ML-r²SCAN with hybrid band edges gives GaN with a TaO1.82N0.45 overlayer (remark: a learned potential made the glass; this method failed a lab check) an electron barrier of 0.81 eV.